These calculated values have been blurred a little, so none is exact

| compound | system | theory | binding energy of the complex ((S<sub>O</sub>-Ti<sub>Hf</sub>)<sup>0</sup> formed from S<sub>O</sub><sup>0</sup> + Ti<sub>Hf</sub><sup>0</sup>, energy released on pairing) [eV] |
|---|---|---|---|
| baddeleyite-type hafnia | complex formed by a Ti atom occupying a Hf lattice site and a S atom occupying an O lattice site | approximate HSE | 0.62 |